# Values estimated by a neural network for materials that may not exist (not first-principles results)

crystalline Al3MoC4 on Al2O3, with 4.5 O/nm² at the interface by ML-r2SCAN (remark: a learned potential made the glass; this method failed a lab check) → effective metal work function 3.9 eV
Pb3W on SiO2 by ML-r2SCAN (remark: a learned potential made the glass; this method failed a lab check) → effective metal work function 3.9 eV
crystalline CdW on HfO2 by ML-r2SCAN (remark: a learned potential made the glass; this method failed a lab check) → effective metal work function 3.8 eV
crystalline Ta3MoC4 on Al2O3, with 7 O/nm² at the interface by ML-r2SCAN (remark: a learned potential made the glass; this method failed a lab check) → effective metal work function 4.6 eV
Be3Ca on SiO2 by ML-r2SCAN (remark: a learned potential made the glass; this method failed a lab check) → effective metal work function 3.0 eV
La3Cd on Al2O3 by ML-r2SCAN (remark: a learned potential made the glass; this method failed a lab check) → effective metal work function 3.4 eV
Sr3Bi on SiO2 by ML-r2SCAN (remark: a learned potential made the glass; this method failed a lab check) → effective metal work function 2.8 eV
crystalline PtTa on Al2O3 by ML-r2SCAN (remark: a learned potential made the glass; this method failed a lab check) → effective metal work function 4.5 eV
Cd3Fe on HfSiO4 by ML-r2SCAN (remark: a learned potential made the glass; this method failed a lab check) → effective metal work function 4.0 eV
TiPd on amorphous Al2O3 by ML-r2SCAN (remark: a learned potential made the glass; this method failed a lab check) → effective metal work function 4.0 eV
Tc3Ta on Al2O3, with 7 O/nm² at the interface by ML-r2SCAN (remark: a learned potential made the glass; this method failed a lab check) → effective metal work function 5.0 eV
VFe on HfO2 by ML-r2SCAN (remark: a learned potential made the glass; this method failed a lab check) → effective metal work function 3.9 eV
Nb3Al on SiO2 by ML-r2SCAN (remark: a learned potential made the glass; this method failed a lab check) → effective metal work function 4.0 eV
crystalline PdW on amorphous HfSiO4 with 4.5 O/nm² between them by ML-r2SCAN (remark: a learned potential made the glass; this method failed a lab check) → effective metal work function 5.1 eV
RuIn on SiO2 by ML-r2SCAN (remark: a learned potential made the glass; this method failed a lab check) → effective metal work function 4.0 eV
largely disordered LaTc on HfO2 by ML-r2SCAN (remark: a learned potential made the glass; this method failed a lab check) → effective metal work function 3.3 eV
crystalline WPbN2 on amorphous HfSiO4 by ML-r2SCAN (remark: a learned potential made the glass; this method failed a lab check) → effective metal work function 4.5 eV
Pd3W on SiO2 by ML-r2SCAN (remark: a learned potential made the glass; this method failed a lab check) → effective metal work function 4.5 eV
crystalline HfNbN2 on ZrO2 by ML-r2SCAN (remark: a learned potential made the glass; this method failed a lab check) → effective metal work function 3.8 eV
Cu3Ga on Al2O3 by ML-r2SCAN (remark: a learned potential made the glass; this method failed a lab check) → effective metal work function 4.1 eV
largely disordered La on Al2O3 by ML-r2SCAN (remark: a learned potential made the glass; this method failed a lab check) → effective metal work function 3.4 eV
AlPd on Al2O3 by ML-r2SCAN (remark: a learned potential made the glass; this method failed a lab check) → effective metal work function 4.2 eV
Sr3Ca on amorphous Al2O3 by ML-r2SCAN (remark: a learned potential made the glass; this method failed a lab check) → effective metal work function 3.3 eV
LaZr on amorphous Al2O3 by ML-r2SCAN (remark: a learned potential made the glass; this method failed a lab check) → effective metal work function 3.4 eV